Task: estimate the ML-r2SCAN meta-GGA result for BeInAl2AsTeSe3 [P1].
Answer: bulk modulus 44.6 GPa

Q: What does ML-HSE06, on the structure from r2SCAN give for GdNbO4 [P21/c]?
A: The electronic permittivity is 4.65.

Q: What does ML-HSE06 with spin–orbit coupling give for the In0.25Al0.75As0.5P0.5/Zn0.375Mg0.625S0.1875Se0.8125 interface, (001) orientation, at the in-plane lattice constant of GaAs (remark: this method failed a lab check)?
A: The electron barrier from the first layer into the second is 0.05 eV.

Q: What does ML-r2SCAN meta-GGA give for Be3Mo on amorphous ZrO2 with 4.5 O/nm² between them (remark: a learned potential made the glass)?
A: The unrelaxed work of separation is 3.57 J/m².